Within ML-r2SCAN, orthorhombic magnesium beryllium gallium selenide MgBe2Ga6Se12 (Immm) is found to have a r2SCAN-calculated gap in the absence of spin-orbit effects of 0.6 eV.

rhombohedral Ba2Sr(OH)6 (R-3) was studied in ML-r2SCAN, where its r2SCAN-calculated gap in the absence of spin-orbit effects equals 5.0 eV.